As2S3 (arsenic(III) sulfide) (P-1), As-site Ge; ML-DD-RSH-CAM (remark: further charges may be stable); E(0/-) - E_VBM 1.18 eV
AuSeO3 (P-1), O-site Cl; ML-HSE06 hybrid DFT (remark: further charges may be stable); E(0/-) - E_VBM 2.01 eV
Sr3Ga2O6 (I4/mmm), Sr-site Bi; ML-DD-RSH-CAM (remark: further charges may be stable); E(0/-) - E_VBM 4.45 eV
Sr2MgGe2O7 (P-421m), C on O's site; ML-HSE06 hybrid DFT (remark: further charges may be stable); E(0/-) - E_VBM 3.50 eV
Li4MgN2 (R-3m), N-site O; ML-r2SCAN+rVV10 with HSE06 band edges (remark: further charges may be stable); E(0/-) - E_VBM 2.95 eV
Sb4Te3Se3 (Cm), Se monovacancy; ML-HSE06 hybrid DFT (remark: further charges may be stable); E(0/-) - E_VBM 0.33 eV
Mg5CdO6 (C2/m), Cd-site Mn; ML-DD-RSH-CAM (remark: further charges may be stable); E(0/-) - E_VBM 5.49 eV
RbCuTe (Pnma), interstitial Cu; ML-HSE06 hybrid DFT (remark: further charges may be stable); E(0/-) - E_VBM 1.89 eV
Ba3P6O6N8 (P-3), N-site C; ML-r2SCAN with HSE06 band edges (remark: further charges may be stable); E(0/-) - E_VBM 1.54 eV
AgInW2O8 (P2/c), Ta on W's site; ML-HSE06 hybrid DFT (remark: further charges may be stable); E(0/-) - E_VBM 0.59 eV
Li3Bi2PuS6 (P2_1/c), Pu-site N; ML-r2SCAN with HSE06 band edges (remark: further charges may be stable); E(0/-) - E_VBM 0.90 eV
GaInP2 (R3m), P-on-Ga antisite; ML-DD-RSH-CAM (remark: further charges may be stable); E(0/-) - E_VBM 1.65 eV
Hf2RuPdBi2 (I-42d), Sn on Bi's site; ML-HSE06 hybrid DFT (remark: further charges may be stable); E(0/-) - E_VBM 0.01 eV
Cs2Sr2Te5Au4 (I41/amd), interstitial Au; ML-HSE06 hybrid DFT (remark: further charges may be stable); E(0/-) - E_VBM 1.30 eV
Be2B2O5 (P2_1), Be-on-B antisite; ML-HSE06 hybrid DFT (remark: further charges may be stable); E(0/-) - E_VBM 1.29 eV
Mg2SnO4 (magnesium orthostannate) (P-3m1), O-site N; ML-DD-RSH-CAM (remark: further charges may be stable); E(0/-) - E_VBM 3.78 eV
K36CrAg17Sb18 (P-1), Cr-site P; ML-HSE06 hybrid DFT (remark: further charges may be stable); E(0/-) - E_VBM 1.05 eV
Bi2P4O13 (C2/c), Pb on Bi's site; ML-HSE06 hybrid DFT (remark: further charges may be stable); E(0/-) - E_VBM 1.14 eV
CaGeO3 (calcium metagermanate) (P-1), Ge-site vanadium; ML-HSE06 hybrid DFT (remark: further charges may be stable); E(0/-) - E_VBM 4.54 eV
NaAsTe2 (I4_1md), Na-site Co; ML-r2SCAN with HSE06 band edges (remark: further charges may be stable); E(0/-) - E_VBM 0.93 eV
CaMgTaN3 (Cmc21), interstitial N; ML-r2SCAN with HSE06 band edges (remark: further charges may be stable); E(0/-) - E_VBM 1.88 eV
Rb3GeSiSe7 (P-1), Se-site Br; ML-HSE06 hybrid DFT (remark: further charges may be stable); E(0/-) - E_VBM 1.44 eV
Mg3CdS4 (P-43m), S-on-Cd antisite; ML-r2SCAN+rVV10 with HSE06 band edges (remark: further charges may be stable); E(0/-) - E_VBM 2.33 eV
BaYF5 (C2/c), Y-on-Ba antisite; ML-HSE06 hybrid DFT (remark: further charges may be stable); E(0/-) - E_VBM 8.78 eV
SrEr2Ta2O9 (P1), Ta monovacancy; ML-r2SCAN with HSE06 band edges (remark: further charges may be stable; 4f levels left out); E(0/-) - E_VBM 1.62 eV
BaAg2GeS4 (P3_121), Ag-on-Ba antisite; ML-DD-RSH-CAM (remark: further charges may be stable); E(0/-) - E_VBM 0.43 eV
CdH2P2O7 (C2/c), Cd-on-H antisite; ML-r2SCAN with HSE06 band edges (remark: further charges may be stable); E(0/-) - E_VBM 4.22 eV
RuAsTe (P2_1), Te-site Sb; ML-HSE06 hybrid DFT (remark: further charges may be stable); E(0/-) - E_VBM 0.00 eV
Sr2InTaN4 (Cmcm), N on Sr's site; ML-r2SCAN with HSE06 band edges (remark: further charges may be stable); E(0/-) - E_VBM 1.42 eV
Mg2CdZn2Te5 (I-4m2), Mg-site Cr; ML-r2SCAN+rVV10 with HSE06 band edges (remark: further charges may be stable); E(0/-) - E_VBM 1.56 eV
BaGeTeO6 (P-6c2), Te-site N; ML-r2SCAN with HSE06 band edges (remark: further charges may be stable); E(0/-) - E_VBM 2.46 eV
AgHg2GaTe4 (I-42m), Hg-site Li; ML-DD-RSH-CAM (remark: further charges may be stable); E(0/-) - E_VBM 0.00 eV